* tetragonal ordered Mg₀.₂₅Zn₀.₇₅Te (space group P-4m2, #115): ML-HSE estimated band gap E_g 2.4 eV
* tetragonal Mg₃ZnCo₃GeAu₄ (space group P4/mmm, #123): ML-r²SCAN formation energy per atom -0.2 eV/atom
* monoclinic AuBi₂FeBa₂O₇ (space group P2/c, #13): ML-HSE high-frequency dielectric constant ε_∞ 5.0
* tetragonal Li₃NaSiO₄ (space group I4₁/a, #88), P_Si, in the growth limit that most favours this defect: ML-r2SCAN with HSE06 band edges (remark: further charges may be stable) defect formation enthalpy with the Fermi energy at midgap -0.4 eV
* tetragonal HgMgGe₂P₄ (space group I-4, #82), Ga_Mg, in the growth limit that most favours this defect: ML-r2SCAN with HSE06 band edges (remark: further charges may be stable) defect formation enthalpy with the Fermi energy at midgap 0.3 eV
* tetragonal ordered CdTe₀.₅Se₀.₅ (space group I-42d, #122), Li_Cd: ML-r2SCAN+rVV10 with HSE06 band edges (remark: further charges may be stable) (0/-) CTL above the VBM 0.1 eV
* VIr on top of Si(001), with segregated Pt: ML-r2SCAN with HSE06 band edges (remark: this method failed a lab check) Schottky barrier height for electrons 0.7 eV
* LaScₓIn₁₋ₓO₃ (x = 0.5)/Ba₀.₅Sr₀.₅Hf₀.₂₅Ti₀.₇₅O₃ heterostructure on KTaO₃(001): an ML model of a dielectric-dependent hybrid + SOC (remark: this method failed a lab check) barrier height for holes going from the first layer to the second layer -0.1 eV
* non-crystalline Sc–Te–S (48 at.% Sc, 28 at.% Te and 24 at.% S): ML-r2SCAN with HSE06's shift (remark: a learned potential made the glass; this method failed a lab check) estimated Tauc band gap 2.1 eV
* tetragonal Ga₅ZrAl₄ (space group P4/mmm, #123): ML-r²SCAN formation energy per atom -0.1 eV/atom
* monoclinic BeBi₆Se₅ (space group C2/m, #12): ML-r²SCAN r2SCAN plasma frequency 3.0 eV
* monoclinic TaMnTe₄ (space group P2₁/m, #11): ML-r2SCAN, quasi-harmonic to first order average linear CTE at room temperature (r2SCAN) 17 ×10⁻⁶ K⁻¹